Surrogate-model predictions

At the surrogate r2SCAN+rVV10 level, R-3c Ni3C(01-12) on P4/mmm PdHg(101) shows a work of separation of 3.01 J/m². According to surrogate r2SCAN+rVV10, a cubic LaSe(100)/rhombohedral KErTe$_2$(11$\bar{2}$0) junction (remark: this method failed a lab check: work of separation) has a work of separation of 0.74 J/m².